Neural-network predictions for real and hypothetical materials (not simulated directly):

[ML-DFT-r2SCAN] O20 Sn1 Te4 Th3 (P1): mh = 7 m₀
[ML-r2SCAN+U] CaGa4O6 (Cmcm): mh = 2.2 m₀
[ML-RPBE] Ca5Ag2As4 (P4/ncc), (100) surface: H adsorption energy (RPBE) = 0.0 eV
[ML-r2SCAN+rVV10 with HSE06 band edges] Pb(111)/Li-terminated LiAlO2(101) (γ-LiAlO2 structure): n-SBH = 2.8 eV